Estimated by a model fitted to DFT

4H-SiC, substitutional Ti on the Si sublattice beside substitutional Li on the C sublattice by estimated HSE06 => energy gain upon Li_C(+1) + Ti_Si(0) → Li_C–Ti_Si(+1) 1.06 eV
monoclinic HfO2, Al in place of one Hf atom paired with a Sr_Hf substitution by ML-predicted HSE06 => binding energy (positive if they attract) (Al_Hf(0) + Sr_Hf(0) → Al_Hf–Sr_Hf(0)) 1.73 eV
zinc-blende InP, first-neighbour pair formed by substitutional Sc on the In site and the H interstitial by ML-estimated HSE06 => binding energy with the Fermi level at the conduction band's bottom 0.25 eV
zinc-blende CdTe, nearest-neighbor pair of substitutional silicon on the tellurium sublattice and barium at a cadmium site by ML-HSE06 => binding energy of the -2 complex 0.24 eV
low quartz (SiO2), substitutional carbon on the oxygen sublattice beside a beryllium atom occupying a silicon site by surrogate HSE06 => complex binding energy with E_F at the valence band's top 7.07 eV
β-Ga2O3, 1NN complex of Ti on the Ga sublattice with Fe substituting for Ga by ML-estimated HSE06 => complex binding energy for total charge 0 0.29 eV
h-BN (P63/mmc), sodium interstitial beside an Y_B substitution by surrogate HSE06 => charge-conserving binding energy for Y_B(0) + Na_i(-1) → Y_B–Na_i(-1) 2.1 eV
fluorite CaF2, single H interstitial immediately neighbouring the Ni_i defect by ML-predicted HSE06 => binding energy associated with H_i(-1) + Ni_i(-1) → H_i–Ni_i(-2) -0.24 eV
wurtzite ZnO, complex of Al on the Zn site and Ge on the Zn site by surrogate HSE06 => equilibrium binding energy at the conduction band's bottom -0.02 eV
CuAu-I ordered InGaAs2, nearest-neighbour configuration of a vacant Ga site and Ca on the In sublattice, an ordered alloy by ML-HSE06 => defect-pair binding energy for Ca_In(-1) + v_Ga(-1) + h⁺ → Ca_In–v_Ga(-1) 0.34 eV
Hf0.5Zr0.5O2 in hafnia's polar orthorhombic form, with Hf and Zr in alternate (001) planes, single Mg atom replacing Hf with the Cr interstitial as its nearest neighbour by ML-estimated HSE06 => binding energy (positive if they attract) (Mg_Hf(-2) + Cr_i(+1) → Mg_Hf–Cr_i(-1)) 0.99 eV
silicon, sodium interstitial paired with a vanadium interstitial by ML-estimated HSE06 => pairing energy (positive means attraction) for E_F at midgap -0.06 eV
α-Al2O3 (R-3c), As on O's site next to Si on Al's site by surrogate HSE06 => binding energy for all-neutral constituents 5.22 eV
rutile TiO2 (P42/mnm), complex of As on the O site and Sb on the Ti site by ML-estimated HSE06 => binding energy with pair and constituents neutral 1.43 eV
fluorite CeO2, nearest-neighbor pair of an In atom occupying a Ce site and As on the Ce site by estimated HSE06 => binding energy, neutral complex from neutral partners 2.66 eV
InGaZnO4 (P2/m), substitutional Li on the In sublattice next to Na replacing a Ga atom, an ordered alloy by ML-HSE06 => complex binding energy for total charge -3 -0.14 eV
β-Si3N4 (P63/m), single Li atom replacing Si next to a single Li atom replacing Si by ML-estimated HSE06 => binding energy (positive if they attract) (Li_Si(-3) + Li_Si(-2) → Li_Si–Li_Si(-5)) -1.87 eV
bixbyite In2O3 (Ia-3), Al on the In sublattice immediately neighbouring a single Cl atom replacing O by ML-estimated HSE06 => stabilization energy of the pair in Al_In(0) + Cl_O(+1) → Al_In–Cl_O(+1) 0.38 eV
tetragonal SrTiO3 (I4/mcm), interstitial Li atom and Ca substituting for Ti on neighbouring sites by estimated HSE06 => binding energy (positive if they attract) (Fermi level at the conduction band's bottom) 0.06 eV
cuprite red copper oxide, pair made of germanium on the copper site and vanadium in an interstitial position by estimated HSE06 hybrid DFT => complex binding energy (positive means attraction) for Ge(Cu)⁰ + vanadiumᵢ⁰ ⇌ (Ge(Cu)–vanadiumᵢ)⁰ 1.37 eV
2H-WS2 (P63/mmc), nearest-neighbor pair of Mg replacing a W atom and Be at a W site by ML-predicted HSE06 => binding energy for Be_W(-2) + Mg_W(-1) → Be_W–Mg_W(-3) 0.15 eV
germanium, 1NN complex of the Ni_i defect with Mg substituting for Ge by estimated HSE06 => binding energy associated with Mg_Ge(-2) + Ni_i(0) + 2 h⁺ → Mg_Ge–Ni_i(0) 0.82 eV
MgO (Fm-3m), substitutional Ca on the Mg sublattice next to a Cr interstitial by ML-predicted HSE06 => association energy for Ca_Mg(0) + Cr_i(0) → Ca_Mg–Cr_i(0) 0.23 eV
zinc-blende SiGe (F-43m), Ag on Ge's site next to As on Ge's site, an ordered alloy by estimated HSE06 => binding energy (attraction positive) for Ag_Ge(0) + As_Ge(+1) → Ag_Ge–As_Ge(+1) 0.23 eV